Surrogate-model predictions

| Crystal | Space group | Case | Theory | Remark | Result |
|---|---|---|---|---|---|
| wurtzite ZnO | P63mc | Li on Zn's site next to interstitial Zn | surrogate HSE | - | pairing energy (> 0 is attractive) for Fermi level in the middle of the gap 2.31 eV |
| ferroelectric orthorhombic HfO₂ | - | lutetium at the hafnium position complexed with carbon at the oxygen position | ML-estimated HSE | shallow levels aren't counted | (5+/3+) thermodynamic transition level above the valence band edge 2.65 eV |
| diamond-cubic Ge | Fd-3m | vacancy of Ge next to interstitial C | surrogate HSE | shallow levels aren't counted | (+/0) thermodynamic transition level above the valence band edge 0.07 eV |
| wurtzite GaN | P6₃mc, no. 186 | manganese in an interstitial position complexed with beryllium at the gallium position | ML-HSE | shallow levels aren't counted | (2+/+) thermodynamic transition level above the valence band edge 1.4 eV |
| 2H-MoS₂ | P6₃/mmc, no. 194 | manganese in an interstitial position complexed with potassium at the molybdenum position | estimated HSE | shallow levels aren't counted | (+/0) thermodynamic transition level above the valence band edge 0.08 eV |
| zincblende InP | F-43m, no. 216 | phosphorus vacancy complexed with potassium at the indium position | ML-predicted HSE | - | pairing energy (> 0 is attractive) for neutral pair from neutral constituents 2.58 eV |
| wurtzite AlN | - | zirconium at the aluminum position complexed with iron at the aluminum position | ML-estimated HSE | - | pairing energy (> 0 is attractive) for Fe_{Al}⁻ + Zr_{Al}⁺ → (Fe_{Al}-Zr_{Al})⁰ 0.89 eV |
| β-Ga₂O₃ | C2/m, no. 12 | manganese at the gallium position complexed with calcium at the gallium position | ML-estimated HSE | - | pairing energy (> 0 is attractive) for Ca_{Ga}⁰ + Mn_{Ga}⁺ → (Ca_{Ga}-Mn_{Ga})⁺ 0.86 eV |
| Al2O3 | R-3c | Mo migration by the interstitial mechanism, corundum, charge 0 | estimated r²SCAN | - | migration barrier 2.64 eV |
| InGaZnO₄ | P2/m, no. 10 | strontium at the zinc position complexed with nitrogen at the oxygen position, modeled as an ordered alloy | ML-predicted HSE | shallow levels aren't counted | (2+/0) thermodynamic transition level above the valence band edge 1.16 eV |
| diamond cubic Si | Fd-3m, no. 227 | indium on a lattice site complexed with hydrogen on a lattice site | estimated HSE | - | pairing energy (> 0 is attractive) for H_{Si}⁻ + In_{Si}⁰ + h⁺ → (H_{Si}-In_{Si})⁰ 1.43 eV |
| monoclinic ZrO₂ | - | fluorine at the oxygen position complexed with barium at the zirconium position | surrogate HSE | shallow levels aren't counted | (2+/+) thermodynamic transition level above the valence band edge 0.51 eV |
| BN | F-43m | Ga on B's site next to a vacancy of B | ML-estimated HSE | - | pairing energy (> 0 is attractive) for Ga_{B}⁰ + V_{B}⁺ → (Ga_{B}-V_{B})⁺ 0.48 eV |
| hexagonal La₂O₃ | P-3m1, no. 164 | sulfur at the oxygen position complexed with lithium at the lanthanum position | estimated HSE | - | pairing energy (> 0 is attractive) for Li_{La}²⁻ + S_{O}⁴⁺ → (Li_{La}-S_{O})²⁺ 3.24 eV |
| cubic CdTe | - | manganese in an interstitial position complexed with chromium in an interstitial position | ML-predicted HSE | shallow levels aren't counted | (2+/+) thermodynamic transition level above the valence band edge 0.53 eV |
| ordered Hf₀.₅Zr₀.₅O₂ | Pc, no. 7 | tellurium at the oxygen position complexed with magnesium at the hafnium position, modeled as an ordered alloy | ML-HSE | shallow levels aren't counted | (0/2-) thermodynamic transition level below the conduction band edge 3 eV |